ML estimates for real and hypothetical materials.

Calculations on the (Sn_Sc + Sc_Sn) defect complex in ScSn2O in Cmmm (charge: 0) with ML-DFT (r2SCAN) yield a defect formation energy E_form of a closely spaced antisite pair of 2.99 eV.
Calculations on the (Ti_Pt + Pt_Ti) defect complex in PtTi4N3 in I4mm (charge: 0) with ML-DFT (r2SCAN) yield a defect formation energy E_form of a closely spaced antisite pair of 2.71 eV.
Calculations on the (H_O + O_H) defect complex in Cd(OH)2 in P-3m1 (charge: 0) with ML-r2SCAN+rVV10 yield a defect formation energy E_form of a closely spaced antisite pair of 5.15 eV.
Calculations on the (Eu_S + S_Eu) defect complex in EuHo2S4 in Pnma (charge: 0) with ML-r2SCAN+rVV10 yield a defect formation energy E_form of a closely spaced antisite pair of 6.77 eV.
With ML-DFT (r2SCAN), we obtain for the (Co_Si + Si_Co) defect complex in TiCoSi in Pnma (charge: 0) a defect formation energy E_form of a closely spaced antisite pair of 2.53 eV.
Calculations on Co and As on each other's sites in Co3AsC in Pm-3m (charge: 0) with ML-DFT (r2SCAN) yield a defect formation energy E_form of a closely spaced antisite pair of 3.28 eV.
Calculations on the (Si_Ge + Ge_Si) defect complex in GeSiAs in P1 (charge: 0) with ML-r2SCAN+rVV10 yield a defect formation energy E_form of a closely spaced antisite pair of -0.05 eV.
With ML-r2SCAN+rVV10, we obtain for As and S on each other's sites in LaAsS in Pnma (charge: 0) a defect formation energy E_form of a closely spaced antisite pair of 2.16 eV.
With ML-DFT (r2SCAN), we obtain for the (Cu_O + O_Cu) defect complex in Cu2MoO6 in C2/c (charge: 0) a defect formation energy E_form of a closely spaced antisite pair of 2.74 eV.
Calculations on Ti and Zn on each other's sites in Zn2TiO4 in P4322 (charge: 0) with ML-DFT (r2SCAN) yield a defect formation energy E_form of a closely spaced antisite pair of 0.46 eV.
With ML-DFT (r2SCAN), we obtain for the (Zn_W + W_Zn) defect complex in SrRh6W3Zn in P-6m2 (charge: 0) a defect formation energy E_form of a closely spaced antisite pair of 0.45 eV.
With ML-DFT (r2SCAN), we obtain for Fe and Ra on each other's sites in RaFe4P12 in Im-3 (charge: 0) a defect formation energy E_form of a closely spaced antisite pair of 6.88 eV.
With ML-DFT (r2SCAN), we obtain for C and Ti on each other's sites in Ti2Mo4ZnSnC4 in P-6m2 (charge: 0) a defect formation energy E_form of a closely spaced antisite pair of 7.16 eV.
With ML-DFT (r2SCAN), we obtain for the (Be_Nb + Nb_Be) defect complex in Nb3Be3N in Cmcm (charge: 0) a defect formation energy E_form of a closely spaced antisite pair of 3.92 eV.
With ML-r2SCAN+rVV10, we obtain for Sc and Te on each other's sites in Cu4ScTe4 in I-42m (charge: 0) a defect formation energy E_form of a closely spaced antisite pair of 3.45 eV.
With ML-DFT (r2SCAN), we obtain for the (Ga_Te + Te_Ga) defect complex in Sc5Ga2Te2 in Cmce (charge: 0) a defect formation energy E_form of a closely spaced antisite pair of 1.21 eV.
Calculations on the (La_Na + Na_La) defect complex in K2NaLaIn2O6 in R-3m (charge: 0) with ML-DFT (r2SCAN) yield a defect formation energy E_form of a closely spaced antisite pair of 0.79 eV.
With ML-DFT (r2SCAN), we obtain for Pd and Mn on each other's sites in MnPd4In3 in P4/mmm (charge: 0) a defect formation energy E_form of a closely spaced antisite pair of 0.37 eV.
Calculations on the (Ta_N + N_Ta) defect complex in Ta2VN5 in Pm (charge: 0) with ML-DFT (r2SCAN) yield a defect formation energy E_form of a closely spaced antisite pair of 7.41 eV.
Calculations on the (Mn_Si + Si_Mn) defect complex in Zr2MnSi2 in C2/m (charge: 0) with ML-DFT (r2SCAN) yield a defect formation energy E_form of a closely spaced antisite pair of 2.26 eV.
With ML-r2SCAN+rVV10, we obtain for the (As_Ga + Ga_As) defect complex in Ga4AsP3 in Amm2 (charge: 0) a defect formation energy E_form of a closely spaced antisite pair of 2.92 eV.
Calculations on Ca and In on each other's sites in Ca4Ti3In2CN4 in I41/amd (charge: 0) with ML-DFT (r2SCAN) yield a defect formation energy E_form of a closely spaced antisite pair of 2.60 eV.
With ML-DFT (r2SCAN), we obtain for Rh and Si on each other's sites in ZrRhSi in Pnma (charge: 0) a defect formation energy E_form of a closely spaced antisite pair of 2.16 eV.
Calculations on Mo and Hg on each other's sites in HgMoO4 in P2/c (charge: 0) with ML-DFT (r2SCAN) yield a defect formation energy E_form of a closely spaced antisite pair of 3.71 eV.